Ir(001) bonded to MgSiN₂(100) / ML-r2SCAN+rVV10 with HSE06 band edges / Schottky barrier to the conduction band 3.47 eV